compound; space group; case; functional; remark; result
Sr₅Dy₃Al₃Pb₂Se₁₃; #2; -; ML-HSE06 hybrid DFT; 4f levels left out; estimated electronic band gap 2.03 eV
Zn₆GeSb₂Br₂N₄; #221; at 300 K; ML-r2SCAN meta-GGA; -; isotopically pure lattice thermal conductivity 2.12 W m⁻¹ K⁻¹
MgGeSb2; I-42d; -; ML-r2SCAN meta-GGA; -; shear modulus μ 19.9 GPa
Sr₃₀.₂Si₈.₄Al₅.₈O₅₅.₇ glass; -; -; ML-r2SCAN meta-GGA; a learned potential made the glass; energy of formation -3.13 eV per atom
SrYb₂Zn₃Te₄O₁₅; #12; -; ML-r2SCAN meta-GGA; -; isotropic average of the lattice thermal conductivity tensor at 300 K without isotopic disorder (phonon Boltzmann equation, r2SCAN meta-GGA) 1.82 W m⁻¹ K⁻¹
Al0.1875Ga0.8125Sb/Hg0.6875Cd0.3125Se on Hg0.3125Cd0.6875Se(110); -; -; ML-HSE06+SOC; this method failed a lab check; ΔEv (first layer relative to the second layer) 0.76 eV
VPd₂/AlGaAs₂ (001) contact; -; -; ML-r2SCAN meta-GGA; -; interfacial energy γ 0.37 J/m^2
Mn₂Cd₃SeS₄; #2; -; ML-r²SCAN and r²SCAN+rVV10; -; high-frequency dielectric constant ε∞ 5.98
Nb₁₇.₅Zn₉.₈Ga₇.₇O₆₅ glass; -; -; ML-r²SCAN+rVV10; a learned potential made the glass; formation energy E_f -2.43 eV per atom
AgInAl₄Se₈ (silver indium aluminum selenide); #216; -; ML-r2SCAN meta-GGA; -; estimated electronic band gap 0.55 eV
Y₂SiO₅ (10-1)/trigonal SiO₂ (01-11) junction; -; -; ML-r²SCAN+rVV10 with HSE06 band edges; -; ΔEv (film relative to the substrate) 1.00 eV
bct indium; -; isolated La impurity; ML-r2SCAN meta-GGA; -; solution enthalpy referenced to the pure solute element -1.88 eV